- Ir3Mo2Mn2 in Immm, #71: ML-r²SCAN P-wave velocity VP 5.3 km/s
- GaInMg3Te6 in Pm, #6: ML-r²SCAN+rVV10 shifted to the HSE06 gap real part of the refractive index for E ∥ c at 589 nm 2.9
- ordered TlIn0.5Al0.5Te2 in I-42m, #121: ML-r²SCAN+rVV10 cell volume per atom 32 Å³/atom
- YNaS2 in R-3m, #166: ML-r²SCAN+rVV10 average sound velocity 3.6 km/s
- TlAg6O8(NO3) in R-3: ML-r²SCAN single-crystal elastic constant C11 138 GPa
- GaFeEr2 in P4/mmm, #123: ML-r²SCAN Debye temperature θD 234 K
- Au2SrAs4 in Fddd, #70: ML-r²SCAN+rVV10 ε2^inter(0.75 eV) 1.2
- MgTi in Pbam, #55: ML-r²SCAN lateral contraction ratio ν 0.26
- Rb2LiBr3 in Pnma: ML-r²SCAN and r²SCAN+rVV10 highest polar LO phonon frequency 347 cm^-1
- Sc4Ca2SiS5 in P2/m, #10: ML-r²SCAN heat of formation with spin-orbit effects included -2.0 eV atom⁻¹
- Mg2Zr3 in P4/mmm, #123: ML-r²SCAN single-crystal elastic constant C33 81 GPa
- FrLi4TiSbO6 in P-1: ML-r²SCAN hole DOS mass mdh 6 mₑ
- Sr2GeO4 in P21/c, #14, fluorine at the oxygen position (F_O): ML-HSE06 (remark: further charges may be stable) (+/0) defect level below the bottom of the conduction band 1.5 eV
- SrMg6In2 in P4/mmm: ML-r²SCAN ε2^inter(3 eV) 6.8
- In3V3Ta2Si4C in Cm, #8: ML-r²SCAN largest local spin moment inside an integration sphere 0.5 μ_B
- P63/mmc InSe(0001) on Fm-3m ZrO2(111): ML-r²SCAN+rVV10 minimum interfacial distance 3.2 angstrom
- Sn2FeMo in P4/mmm, #123: ML-r²SCAN absolute spin polarisation at the Fermi level 0 %
- TiCsAs3O15 in P21, #4: ML-r²SCAN net magnetization 0.00 μB per atom
- CdCaF4 in Cmc21, #36: ML-r²SCAN (k_t²)_max 4.5 %
- CrLa6O12 in R-3, #148: ML-r²SCAN predicted volume deformation potential of the band gap aV 1.2 eV
- Au5ZnPd6 in Immm, #71: ML-r²SCAN CIELAB lightness 81
- BaK4SeI4 in I4/m, #87: ML-HSE06 predicted band gap in the presence of spin-orbit coupling 3.6 eV
- WNi2AgO6 in P21/c, #14: ML-r²SCAN shifted to the HSE06 gap predicted absorption onset relative to the band gap 0.07 eV
- Mn2Zr3VP6O24 in R3, #146: ML-r²SCAN+U shifted to the HSE06 gap E_onset (direct absorption, α = 10/μm) 4.1 eV